Estimates, from a fitted model

Columns: ML-estimated elastic constant c12 [GPa]; ML-estimated melting point [K]
K2SI6 is 11.3, 700
InO is 99, 1600
Mn₀.₉₉₈Bi₀.₀₀₂O is 120, 2100
CuCo₃ is 150, 1500
NaAlS₂ is 25.6, 1300
YIr2B2C is 202, 2200
V₂Al₁₈.₁₈Sn₂.₀₂ is 55, 1100
Hg₃Br₄O is 21.0, 550
Fe₀.₉₁Mn₀.₀₉ is 108, 1600
AlCu2Hf is 116, 1600
HoAl₂Ni₂C is 101, 1700
LuGeNi₂B₂ is 135, 1800
Ge₂Cl₂O₃ is 13.6, 620
Zr₀.₆Cr₂.₄ is 112, 1900
Rb₂SeI₆ is 11.6, 690
SmPt₂B₂C is 184, 2100
Sn0.9Ge0.1O2 is 112, 1900
ScB₂Pt₂C is 199, 2000
Nd₀.₉₈Li₀.₀₂ is 23.9, 1200
Dy₃Nb₀.₉₂Ta₀.₀₈O₇ (No. 225) is 90, 2400
PtAu₃ (No. 225) is 189, 1400
Cr₂GeO₄ is 80, 1700
ScO0.02N0.98 is 107, 3300
V₁₄NiGe₂B₂ is 122, 1900